Estimates, from a fitted model

# ML-estimated bandgap [eV]; ML-estimated volume per atom V₀ [Å³]; ML-estimated static dielectric constant; ML-estimated Debye temperature [K]
ZrPtSn: 1.12, 21.1, 19, 321
La₄SiSn₂O₁₀: 3.33, 16.28, 19, 323
Li3Fe5O9: 2.03, 9.94, 19, 566
BaV₂Sb₂O₁₁: 2.38, 14.54, 12, 364
Ca₂C: 1.50, 22.7, 18, 379
ScRhO₃: 1.99, 10.43, 15, 526
NaO₄VZn: 3.05, 13.36, 8, 397
Sr₅Fe₃O₉F: 2.28, 13.81, 18, 417
Pb₀.₄Sn₀.₆S: 1.01, 25.0, 56, 206
NaBeP: 2.08, 17.20, 11, 517
InO6SbCa0.5Sr1.5: 4.06, 13.10, 16, 480
GaMgN₃Pt (P6₃mc, No. 186): 1.87, 11.37, 14, 450
NiI1.88Br0.12 (P-3m1): 2.06, 29.5, 6.7, 140
SMnPO₅: 5.48, 12.72, 7.2, 423
CuHgAsS3: 1.54, 21.0, 17, 207
In₂Bi₃Se₇Cl: 1.16, 27.1, 56, 173